Machine-learning estimates, not calculations

* orthorhombic yttrium fluoride, B interstitial migration, charge state -1: surrogate r2SCAN migration barrier 1.06 eV
* WSe2 (P63/mmc), Fe migration by the interstitial mechanism, bulk 2H, charge +2: surrogate r2SCAN migration barrier 0.87 eV
* rutile germanium dioxide, B interstitial migration, charge state +3: ML-predicted r2SCAN migration barrier 1.04 eV
* orthorhombic disilicon dinitride oxide, Sr interstitial migration, charge state +2: surrogate r2SCAN migration barrier 1.22 eV
* zinc-blende gallium phosphide, Mo interstitial migration, charge state 0: ML-predicted HSE06 migration barrier 1.18 eV
* zinc-blende gallium antimonide, Ti interstitial migration, charge state +1: estimated r2SCAN migration barrier 1.34 eV
* zinc-blende boron arsenide, Zr interstitial migration, charge state +2: ML-predicted r2SCAN migration barrier 2.63 eV
* Ga2O3 (C2/m), Te migration by the vacancy mechanism, β-phase, on O's site, paired with a vacancy of O, charge 0: surrogate r2SCAN migration barrier 3.68 eV
* bulk 2H-tungsten disulfide, Sn interstitial migration, charge state +1: ML-predicted HSE06 migration barrier 1.27 eV
* hexagonal lanthanum oxide, Si interstitial migration, charge state +2: ML-predicted HSE06 migration barrier 1.64 eV
* fcc platinum, Vac_Pt-mediated Re_Pt diffusion: ML-r2SCAN migration barrier 1.67 eV
* zircon-type hafnium silicate, C interstitial migration, charge state 0: estimated r2SCAN migration barrier 1.7 eV
* C (Fd-3m), Cu migration by the interstitial mechanism, diamond-cubic, charge +2: ML-HSE06 migration barrier 0.63 eV
* tetragonal zirconia, Cd interstitial migration, charge state 0: ML-HSE06 migration barrier 1.22 eV
* zircon-type ZrSiO4, vanadium interstitial migration, charge state +3: surrogate HSE06 migration barrier 0.65 eV
* garnet YAG, Ru interstitial migration, charge state +1: ML-predicted r2SCAN migration barrier 0.97 eV
* fluorite-type calcium fluoride, Ta interstitial migration, charge state +3: ML-estimated r2SCAN migration barrier 2.55 eV
* hcp cobalt, Vac_Co-mediated Si_Co diffusion: ML-r2SCAN migration barrier 0.81 eV
* zinc-blende ZnSe, S interstitial migration, charge state 0: surrogate r2SCAN migration barrier 0.66 eV
* Si3N4 (P63/m), Hf migration by the interstitial mechanism, β-phase, charge +1: ML-predicted r2SCAN migration barrier 1.01 eV
* θ-alumina, Vac_Al-mediated Cd_Al diffusion, charge state -4: estimated HSE06 migration barrier 2.43 eV
* SrTiO3 (I4/mcm), W migration by the interstitial mechanism, tetragonal, charge +2: ML-estimated r2SCAN migration barrier 1.86 eV
* zinc-blende indium phosphide, Y interstitial migration, charge state +1: surrogate r2SCAN migration barrier 1.26 eV
* ordered zinc-blende Si0.5Ge0.5, Se interstitial migration, charge state -2: ML-predicted HSE06 migration barrier 1.34 eV
* SiC (F-43m), Lu migration by the interstitial mechanism, 3C, charge +3: ML-r2SCAN migration barrier 2.76 eV
* zinc-blende gallium arsenide, Be interstitial migration, charge state 0: surrogate r2SCAN migration barrier 0.89 eV
* fcc silver, Vac_Ag-mediated Ca_Ag diffusion: ML-predicted r2SCAN migration barrier 0.81 eV
* ZnTe (F-43m), Fe migration by the interstitial mechanism, zinc-blende, charge 0: ML-r2SCAN migration barrier 0.41 eV
* wurtzite gallium nitride, Fe interstitial migration, charge state 0: surrogate r2SCAN migration barrier 0.92 eV
* hexagonal boron nitride, Pd interstitial migration, charge state +1: ML-estimated r2SCAN migration barrier 0.2 eV
* HfO2 (Pca21), vanadium migration by the interstitial mechanism, polar orthorhombic, charge +3: estimated HSE06 migration barrier 2.66 eV
* rock-salt titanium carbide, Vac_C-mediated Cu_C diffusion: surrogate r2SCAN migration barrier 4.09 eV